{"compound": "CuFe4Ti5", "space_group": "P4/mmm", "method": "ML-r²SCAN", "Drude plasma frequency [eV]": 3.75}
{"compound": "amorphous Sn-B-O-N (cation ratio Sn:B = 78:22, N/(N+O) = 0.26)", "method": "ML-r2SCAN+rVV10", "remark": "a learned potential made the glass", "E [GPa]": 98}
{"compound": "MgS4Zn3", "space_group": "P-43m", "system": "indium on the zinc site (In_{Zn})", "method": "ML-r2SCAN with HSE06 band edges", "remark": "further charges may be stable", "(+/0) level relative to the valence band maximum [eV]": 3.31}
{"compound": "Ga2O7Si2", "space_group": "P21/c", "system": "nitrogen on the oxygen site (N_{O})", "method": "ML-HSE06", "remark": "further charges may be stable", "(0/-) level relative to the valence band maximum [eV]": 2.89}
{"compound": "monolayer PbI2 on RuO2(110)", "method": "ML-r2SCAN+rVV10", "work of separation without relaxation [J/m^2]": 0.29}
{"compound": "Ga4PdRu3", "space_group": "I4mm", "method": "ML-r²SCAN", "incompressibility [GPa]": 206}
{"compound": "Li4O4Po", "space_group": "Cmcm", "system": "Li and Po on each other's sites, charge: 0", "method": "ML-r²SCAN", "formation energy of a close antisite pair [eV]": 1.81}
{"compound": "Pnma PdSi(011) on I4/mmm La2O2Te(103)", "method": "ML-r2SCAN+rVV10 with HSE06 band edges", "remark": "this method failed a lab check", "Schottky barrier to the conduction band [eV]": 1.27}
{"compound": "Co2Mn4O9Sr3", "space_group": "R-3m", "method": "ML-r2SCAN+U", "estimated E_gap [eV]": 1.67}
{"compound": "Ba3MnO4", "space_group": "Pmn21", "method": "ML-r2SCAN+U", "remark": "without LO-TO splitting", "highest-frequency Γ mode without LO–TO splitting [cm⁻¹]": 491}
{"compound": "Co2FO3 (010) surface", "space_group": "Cmce", "system": "from the bulk band edges", "method": "ML-HSE06", "valence band maximum below the vacuum level [eV]": 8.24}
{"compound": "Be3(PCl4)2·2H2O", "space_group": "C2/c", "method": "ML-r²SCAN", "valence-band hole effective mass [m0]": 8.8}
{"compound": "Mo3Be on top of ZrO2", "method": "ML-r²SCAN", "remark": "a learned potential made the glass; this method failed a lab check", "metal gate effective work function [eV]": 4.02}
{"compound": "Ge3Lu2O20SnTi6", "space_group": "Pca21", "method": "ML-HSE06", "estimated E_gap [eV]": 2.85}
{"compound": "Sc2NiAl8", "space_group": "P4/mmm", "system": "neutral Sc vacancy, Sc-rich", "method": "ML-r²SCAN", "defect formation energy [eV]": 2.36}
{"compound": "SeTeZn2", "space_group": "I-42d", "system": "tellurium on the zinc site (Te_{Zn})", "method": "ML-HSE06", "remark": "further charges may be stable", "(+/0) level relative to the valence band maximum [eV]": 0.72}
{"compound": "BiIr2Li (211) surface", "space_group": "Fm-3m", "method": "ML-r²SCAN", "specific surface energy [J/m^2]": 0.85}
{"compound": "GeMg2O4", "space_group": "Fddd", "method": "ML-r²SCAN", "ε∞ (r2SCAN)": 3.03}
{"compound": "Ag3Sn/diamond(100) interface", "method": "ML-r2SCAN with HSE06 band edges", "remark": "this method failed a lab check", "Schottky barrier to the conduction band [eV]": 4.40}
{"compound": "BGaNa2Se4", "space_group": "I-4", "method": "ML-r2SCAN+rVV10", "r2SCAN-BTE orientationally averaged lattice thermal conductivity at room temperature in the isotopically pure limit [W/mK]": 0.81}
{"compound": "Mg2OTe", "space_group": "P-4m2", "method": "ML-HSE06", "high-frequency dielectric constant ε∞": 4.59}
{"compound": "amorphous Ge26Te52Se22", "method": "ML-r²SCAN", "remark": "a learned potential made the glass", "total dielectric constant (electronic + ionic)": 18.8}
{"compound": "AlO4V", "space_group": "P-1", "system": "cobalt on the aluminum site (Co_{Al})", "method": "ML-r2SCAN with HSE06 band edges", "remark": "further charges may be stable", "(0/-) level relative to the valence band maximum [eV]": 2.74}
{"compound": "ScCu3V4O12", "space_group": "Fmm2", "system": "(100) surface", "method": "ML-r²SCAN", "specific surface energy [J/m^2]": 0.93}